Neural-network predictions for real and hypothetical materials:

With ML-r2SCAN+U, we obtain for a (010) slab of Ba3 Fe3 Ge1 Mo2 O15 [Cc, No. 9] a γ_surf of 0.84 J/m^2.
With ML-r2SCAN+D3, we obtain for amorphous Si13Ge27Ga12S48 (remark: a learned potential made the glass) a per-atom formation energy of -0.33 eV atom⁻¹.
With ML-r2SCAN, we obtain for Ge2 Mg1 O6 Sr1 [C2/c, No. 15] a static dielectric constant of 9.0.
With ML-r2SCAN, we obtain for amorphous Si0.97Al0.03O1.812N0.116 (remark: a learned potential made the glass) a per-atom formation energy of -2.77 eV atom⁻¹.